Predictions of a model fitted to DFT for known or invented materials (not first-principles results)

Ti2SnO6 (space group C2/m) | ML-r2SCAN+rVV10 | me* (DOS) 1.38 m₀
Li2ZrBr6 (space group P-31m) | ML-r2SCAN+rVV10 | me* (DOS) 9.7 m₀
Na4FeSbO6 (space group P222_1) | ML-r2SCAN+U | me* (DOS) 1.48 m₀
C9H10N4O4 (space group P-1) | ML-r2SCAN+rVV10 | me* (DOS) 7.5 m₀
Cs3K9Y2P6O24 (space group C222_1) | ML-r2SCAN | me* (DOS) 0.51 m₀
SrCrF6 (space group R-3) | ML-r2SCAN+U | me* (DOS) 8.3 m₀
LuYO3 (space group Pnma) | ML-r2SCAN | me* (DOS) 0.47 m₀
Cs4Hf5O12 (space group P-3m1) | ML-r2SCAN+rVV10 | me* (DOS) 1.20 m₀
Rb2Rh2SnO6 (space group C2/m) | ML-r2SCAN | me* (DOS) 4.8 m₀
C15H8F2OS (space group Pm) | ML-r2SCAN+rVV10 | me* (DOS) 5.5 m₀
Sr2Pt(PO4)2 (space group C2/m) | ML-r2SCAN | me* (DOS) 5.3 m₀
C2H12N6O8S2Cd (space group I-42d) | ML-r2SCAN+rVV10 | me* (DOS) 0.75 m₀
Cd2IBr2Cl (space group Pmn2_1) | ML-r2SCAN+U+rVV10 | me* (DOS) 0.31 m₀
AuGd3O6 (space group P-1) | ML-r2SCAN | me* (DOS) 3.3 m₀
KTe(C2O4)F (space group P2_1/c) | ML-r2SCAN+rVV10 | me* (DOS) 6.2 m₀
Cs5Zr3BrCl2O8 (space group P2_1/c) | ML-r2SCAN+rVV10 | me* (DOS) 1.65 m₀
Mg3Cu2O4Br2 (space group I4/mmm) | ML-r2SCAN | me* (DOS) 3.8 m₀
RbYTe4 (space group P4/nbm) | ML-r2SCAN+rVV10 | me* (DOS) 2.30 m₀
LiAs4O6I (space group P6/mmm) | ML-r2SCAN+rVV10 | me* (DOS) 0.99 m₀
lithium orthozirconate (space group Cmcm) | ML-r2SCAN | me* (DOS) 1.08 m₀
Sr2AuScO4 (space group P4/mmm) | ML-r2SCAN | me* (DOS) 1.95 m₀
K2YBiS4 (space group P2/m) | ML-r2SCAN+rVV10 | me* (DOS) 0.71 m₀
CsCeMnSe3 (space group Cmcm) | ML-r2SCAN+rVV10 | me* (DOS) 8.3 m₀
Cs(H2Se)(SeH) (space group R-3) | ML-r2SCAN+rVV10 | me* (DOS) 0.51 m₀